Estimated by a model fitted to DFT

ML-r²SCAN+rVV10 run on monoclinic Hf2Te (100)/orthorhombic NiSi (001) finished: work per unit area to separate the interface into two free surfaces = 2.2 J m⁻²
ML-r²SCAN+rVV10 run on P6/mmm ScB2(10-11) on F-43m Li2AgSb(100) (remark: this method failed a lab check: work of separation) finished: work per unit area to separate the interface into two free surfaces = 2 J m⁻²
ML-r²SCAN+rVV10 run on I41/amd YSi2(001) on Pnma SrNbO3(100) finished: work per unit area to separate the interface into two free surfaces = 1.83 J m⁻²
ML-r²SCAN+rVV10 run on cubic LuMg (100)/face-centered cubic Rh (110) finished: work per unit area to separate the interface into two free surfaces = 5.03 J m⁻²
ML-r²SCAN+rVV10 run on hexagonal Cr2AlC (0001)/cubic LaB6 (111) finished: work per unit area to separate the interface into two free surfaces = 4.08 J m⁻²
ML-r²SCAN+rVV10 run on Ti-ended Ti2SnC (0001) (211 MAX type) with a Pd (111) overlayer (remark: this method has passed no lab check, and failed one on pairs that react) finished: reversible work per unit area to separate the interface into two free surfaces = 5.48 J m⁻²
ML-r²SCAN+rVV10 run on antifluorite Be2C (111)/orthorhombic CaSO4 (001) finished: work per unit area to separate the interface into two free surfaces = 0.45 J m⁻²
ML-r²SCAN+rVV10 run on face-centered cubic Pt (110)/cubic Laves phase YRh2 (100) finished: work per unit area to separate the interface into two free surfaces = 5.01 J m⁻²
ML-r²SCAN+rVV10 run on orthorhombic TiGe2 (010)/hexagonal NbAu2 (11-20) finished: work per unit area to separate the interface into two free surfaces = 2.98 J m⁻²
ML-r²SCAN+rVV10 run on P-421c Pd4Se(100) on Pnma LaFeO3(100) (remark: this method failed a lab check: work of separation) finished: work per unit area to separate the interface into two free surfaces = 1.53 J m⁻²
ML-r²SCAN+rVV10 run on tetragonal NbPd3 (112)/orthorhombic MgB7 (011) (remark: this method failed a lab check: work of separation) finished: work per unit area to separate the interface into two free surfaces = 3.58 J m⁻²
ML-r²SCAN+rVV10 run on tetragonal Ta5Si3 (110)/orthorhombic YAlO3 (100) (remark: this method failed a lab check: work of separation) finished: work per unit area to separate the interface into two free surfaces = 2.1 J m⁻²
ML-r²SCAN+rVV10 run on P6/mmm FeSn(10-10) on P63mc PbI2(0001) (remark: this method failed a lab check: work of separation) finished: work per unit area to separate the interface into two free surfaces = 0.26 J m⁻²
ML-r²SCAN+rVV10 run on cubic LiCl (100)/rhombohedral BaTiF6 (01-12) finished: work per unit area to separate the interface into two free surfaces = 0.46 J m⁻²
ML-r²SCAN+rVV10 run on hexagonal MgB2 (10-11)/hexagonal Sc2O2S (0001) (remark: this method failed a lab check: work of separation) finished: work per unit area to separate the interface into two free surfaces = 0.92 J m⁻²
ML-r²SCAN+rVV10 run on cubic KZnF3 (100)/chalcopyrite MgGeAs2 (001) finished: work per unit area to separate the interface into two free surfaces = 1.29 J m⁻²
ML-r²SCAN+rVV10 run on fcc Cu (100)/orthorhombic BiInO3 (110) (remark: this method failed a lab check: work of separation) finished: work per unit area to separate the interface into two free surfaces = 0.9 J m⁻²
ML-r²SCAN+rVV10 run on hexagonal LiPd (10-10)/tetragonal Sn (101) finished: work per unit area to separate the interface into two free surfaces = 2.49 J m⁻²
ML-r²SCAN+rVV10 run on BeAl2O4 (100) (olivine type) with a Cr (110) overlayer (remark: this method failed a lab check: a work of adhesion's change between two substrates) finished: reversible work per unit area to separate the interface into two free surfaces = 1.78 J m⁻²
ML-r²SCAN+rVV10 run on hexagonal Ti2AlC (0001)/monoclinic Sr2Ru3O10 (10-1) finished: work per unit area to separate the interface into two free surfaces = 6.68 J m⁻²
ML-r²SCAN+rVV10 run on orthorhombic CuSbS2 (001)/orthorhombic YCuS2 (100) finished: work per unit area to separate the interface into two free surfaces = 0.69 J m⁻²
ML-r²SCAN+rVV10 run on fcc Cu (111)/orthorhombic SrGd2O4 (100) (remark: this method failed a lab check: work of separation) finished: work per unit area to separate the interface into two free surfaces = 0.65 J m⁻²
ML-r²SCAN+rVV10 run on cubic Ba3SnO (111)/cubic YH2 (111) finished: work per unit area to separate the interface into two free surfaces = 1.4 J m⁻²
ML-r²SCAN+rVV10 run on A15 W (110)/monoclinic YNbO4 (010) (remark: this method failed a lab check: work of separation) finished: work per unit area to separate the interface into two free surfaces = 1.51 J m⁻²